Machine-learning estimates, not calculations

Within ML-predicted r²SCAN+rVV10, Li(110) on O-ended PtCoO2(0001) (delafossite structure) (remark: this method has passed no lab check, and failed one on pairs that react) is found to have a reversible work per unit area to separate the interface into two free surfaces of 5.16 J/m².

Within ML-predicted r²SCAN+rVV10, P63/mmc PtSb(10-10) on Pnma Cs2S(100) (remark: this method failed a lab check: work of separation) is found to have a work per unit area to separate the interface into two free surfaces of 0.52 J/m².

tetragonal MoO$_{2}$ (100)/orthorhombic Sr$_{2}$Sn (100) was studied in ML-predicted r²SCAN+rVV10 (remark: this method failed a lab check: work of separation), where its work per unit area to separate the interface into two free surfaces equals 1.59 J/m².

Within ML-predicted r²SCAN+rVV10, P-3m1 PdTe2(0001) on C2/m Ni3Sn4(001) is found to have a work per unit area to separate the interface into two free surfaces of 1.24 J/m².

Within ML-predicted r²SCAN+rVV10, rock-salt ThP (100)/hexagonal WC (10$\bar{1}$0) is found to have a work per unit area to separate the interface into two free surfaces of 2.59 J/m².

Within ML-predicted r²SCAN+rVV10, cubic LaTe (100)/rhombohedral ZnSnO$_{3}$ (11$\bar{2}$0) (remark: this method failed a lab check: work of separation) is found to have a work per unit area to separate the interface into two free surfaces of 2.5 J/m².

Fm-3m K2SiF6(110) on Pnma SrHfO3(101) was studied in ML-predicted r²SCAN+rVV10, where its work per unit area to separate the interface into two free surfaces equals 0.57 J/m².

β-CdUO$_{4}$ (010)/rhombohedral InSe (0001) was studied in ML-predicted r²SCAN+rVV10, where its work per unit area to separate the interface into two free surfaces equals 0.27 J/m².

Within ML-predicted r²SCAN+rVV10, Pm-3m YPd3(111) on Pm-3m SrHg(110) is found to have a work per unit area to separate the interface into two free surfaces of 2.02 J/m².

Within ML-predicted r²SCAN+rVV10, Pm-3m MgAu(100) on P4/mmm Ba2Nb5O9(001) is found to have a work per unit area to separate the interface into two free surfaces of 1.39 J/m².

hexagonal BN (0001)/orthorhombic Ca$_{2}$SiO$_{4}$ (110) was studied in ML-predicted r²SCAN+rVV10, where its work per unit area to separate the interface into two free surfaces equals 0.28 J/m².

Within ML-predicted r²SCAN+rVV10, tetragonal Hf$_{3}$Si$_{2}$ (100)/tetragonal Si$_{3}$Ge (112) [diamond structure (110)] (remark: this method failed a lab check: work of separation) is found to have a work per unit area to separate the interface into two free surfaces of 3.18 J/m².